Surrogate-model predictions

crystal  space group  case  method  remark  result
ZrO2  P21/c  Al_Zr–V_Zr pair with charge -5, monoclinic  ML-predicted HSE06  -  kinetic barrier to long-range diffusion 2.25 eV
diamond cubic Si  -  Cr_Si-Fe_i pair  ML-predicted HSE06  shallow levels aren't counted  ε(+1/0) referenced to the valence band edge 0.88 eV
quartz-type GeO2  -  Zn_Ge-O_i pair  estimated HSE06  -  binding energy (positive if they attract) (Fermi level at mid-gap) 1.39 eV
monoclinic HfO2  P21/c  Cu_Hf-O_i complex  ML-estimated HSE06  shallow levels aren't counted  depth of the +1/0 level below the CBM 4.64 eV
3C-SiC  -  B on C's site next to interstitial O  ML-estimated HSE06  -  binding energy when E_F lies at mid-gap 1.28 eV
bulk hexagonal BN  -  C occupying one N site in the first coordination shell of La occupying one B site  ML-HSE06  shallow levels aren't counted  ε(+2/+1) above the valence band maximum 0.32 eV
wurtzite GaN  -  B on Ga's site next to W on Ga's site  surrogate HSE06  shallow levels aren't counted  transition level below conduction band (+1/0) 0.28 eV
HfSiO4  I41/amd  selenium migration by the interstitial mechanism, zircon-type, charge +2  ML-predicted r2SCAN  -  migration barrier 0.96 eV
HfZrO4  Pc  Cr interstitial with Co at an interstitial site as its nearest neighbour, an ordered alloy  surrogate HSE06  -  stabilization energy of the pair in Co_i(+3) + Cr_i(+4) → Co_i–Cr_i(+7) -1.33 eV
CaF2  -  mobile interstitial Pd [0], fluorite-type  surrogate r2SCAN  -  migration energy 0.72 eV
bixbyite In2O3  -  Al atom occupying an In site paired with Na substituting for In  ML-predicted HSE06  -  binding energy (positive if they attract) (Al_In(0) + Na_In(-1) → Al_In–Na_In(-1)) 0.49 eV
germanium  -  nearest-neighbor pair of interstitial N and a Te_Ge substitution  ML-predicted HSE06  -  pair binding energy at total charge +1 1.09 eV
bulk 2H-WS2  -  extra O atom between lattice sites as a nearest neighbour of the Cu interstitial  estimated HSE06  -  binding energy with pair and constituents neutral 0.34 eV
cubic Y2O3  Ia-3  B_Y-Mg_Y complex  ML-estimated HSE06  shallow levels aren't counted  transition level above valence band (+1/0) 1.23 eV
zinc-blende GaAs  -  O at a site normally held by As as a nearest neighbour of N at an interstitial site  ML-estimated HSE06  -  binding energy associated with O_As(+1) + N_i(0) → O_As–N_i(+1) 1.06 eV
rhombohedral LaAlO3  -  nearest-neighbor pair of a chlorine interstitial and lithium on the lanthanum site  surrogate HSE06  shallow levels aren't counted  thermodynamic -2/-3 level above the valence band 3.76 eV
zinc-blende ZnS  F-43m  Li-on-Zn substitution adjacent to an extra O atom between lattice sites  surrogate HSE06  -  binding energy (positive if they attract) (Fermi level at mid-gap) 0.47 eV
MgO  Fm-3m  complex of lanthanum replacing a magnesium atom and interstitial copper  ML-estimated HSE06  -  Fermi-level-dependent binding energy at mid-gap -0.3 eV
C  Fd-3m  F on the C site paired with a P_C substitution  estimated HSE06  -  defect-pair binding energy for F_C(+2) + P_C(+1) → F_C–P_C(+3) -0.8 eV
TiN  Fm-3m  As hopping via vacancies, rock-salt, on Ti's site, paired with a vacancy of Ti  estimated r2SCAN  -  kinetic barrier to long-range diffusion 3.37 eV
anatase TiO2  -  nearest-neighbour configuration of the P_O substitutional defect and Sn substituting for Ti  estimated HSE06  -  charge-neutral pair binding energy 0.18 eV
θ-Al2O3  -  Sc on Al's site next to Si on Al's site  ML-predicted HSE06  -  reaction energy gain for Sc_Al(0) + Si_Al(-1) → Sc_Al–Si_Al(-1) 0.63 eV
β-Ga2O3  -  F at an interstitial site next to Y on the Ga sublattice  ML-predicted HSE06  -  neutral complex dissociation energy 0.62 eV
C-type Sc2O3  -  Cr interstitial beside a missing O atom  ML-HSE06  -  pair binding energy for a Fermi level at mid-gap -0.07 eV